compound; symmetry; system; functional; remark; defect formation energy for a midgap Fermi level, minimized over the allowed atomic chemical potentials [eV]
ZnSiAsSb; I212121; interstitial Co; an ML model of the study of a defect (r²SCAN, against HSE06's band edges); further charges may be stable; 2.52